Machine-learning estimates, not calculations

When the Sc3InN(100)/IrGe4(10-11) interface is calculated with estimated r2SCAN+rVV10, the work of separation is 2.65 J/m². When the TaGe2(0001)/Fe2O3(0001) interface is calculated with estimated r2SCAN+rVV10 (remark: this method failed a lab check: work of separation), the work of separation is 2.22 J/m². We ran estimated r2SCAN+rVV10 on the TiSb2(110)/Ba3P2O8(0001) interface (remark: this method failed a lab check: work of separation) and found that its work of separation is 0.46 J/m². We ran estimated r2SCAN+rVV10 on Na(110) on PbF2(111) (fluorite structure) (remark: this method failed a lab check: a work of adhesion's change between two substrates) and found that its work of separation is 0.92 J/m². When the Zr2Ni(110)/trigonal La2O3(0001) interface is calculated with estimated r2SCAN+rVV10 (remark: this method failed a lab check: work of separation), the work of separation is 1.88 J/m². When I4/mmm HfH2(101) on C2/m ZnV2O6(001) is calculated with estimated r2SCAN+rVV10 (remark: this method failed a lab check: work of separation), the work of separation is 1.95 J/m². We ran estimated r2SCAN+rVV10 on the Pt2Ge(10-10)/KCl(110) interface (remark: this method failed a lab check: work of separation) and found that its work of separation is 0.53 J/m². We ran estimated r2SCAN+rVV10 on the Al(001)–Nb2O5(100) interface (remark: this method failed a lab check: a work of adhesion's change between two substrates) and found that its work of separation is 1.27 J/m². When the Th(111)/Ti3InN(100) interface is calculated with estimated r2SCAN+rVV10, the work of separation is 2.78 J/m². When the NbSi2(10-10)/HgF2(110) interface is calculated with estimated r2SCAN+rVV10 (remark: this method failed a lab check: work of separation), the work of separation is 3.45 J/m². We ran estimated r2SCAN+rVV10 on the Hf3Al3C5(0001)/AlB2(10-12) interface and found that its work of separation is 2.32 J/m². When the NbC(100)/InTe(100) interface is calculated with estimated r2SCAN+rVV10, the work of separation is 1.11 J/m². We ran estimated r2SCAN+rVV10 on P63/mmc TaS2(0001) on Cmcm InI(010) (remark: this method failed a lab check: work of separation) and found that its work of separation is 0.48 J/m². When the ScB2(10-11)/SrSn(001) interface is calculated with estimated r2SCAN+rVV10, the work of separation is 1.35 J/m². When the Ta3Al2C(100)/Ra(100) interface is calculated with estimated r2SCAN+rVV10, the work of separation is 1.71 J/m². When the NiGe(001)/Nb5Si3(110) interface is calculated with estimated r2SCAN+rVV10, the work of separation is 3.63 J/m².